Estimates for ideal, clean interfaces

We ran ML-predicted r²SCAN+rVV10 on BaMoO₄(112) (I4₁/a) with a Ge₄As₂Te₇(0001) (R3̄m) overlayer and found that its work of separation is 0.37 J/m².

We ran ML-predicted r²SCAN+rVV10 on P-43m Cu3NbSe4(110) on Pm-3m PbTiO3(110) and found that its work of separation is 0.87 J/m².

We ran ML-predicted r²SCAN+rVV10 on P63/mmc C(0001) on Pnnm Zr2Se(010) and found that its work of separation is 0.88 J/m².

When CaSb₂O₆(101̄1) (P3̄1m) with a Pb(111) (Fm3̄m) overlayer is calculated with ML-predicted r²SCAN+rVV10 (remark: this method failed a lab check: work of separation), the work of separation is 0.9 J/m².